Surrogate-model predictions

When the Ba3SnO(110) [Pm-3m]/InPO4(001) [Cmcm] interface is calculated with ML-estimated r2SCAN+rVV10 (remark: this method failed a lab check: work of separation), the interfacial work of separation is 2.5 J/m².
When the NbSb2(10-1) [C2/m]/LaGa2(0001) [P6/mmm] interface is calculated with ML-estimated r2SCAN+rVV10, the interfacial work of separation is 2.2 J/m².
When the Cu3Sn(001) [Pmmn]/Ni2In3(01-11) [P-3m1] interface is calculated with ML-estimated r2SCAN+rVV10, the interfacial work of separation is 1.77 J/m².
When P63/mmc Mg(10-10) on P63/mcm Zr5Ge3(0001) is calculated with ML-estimated r2SCAN+rVV10, the interfacial work of separation is 1.86 J/m².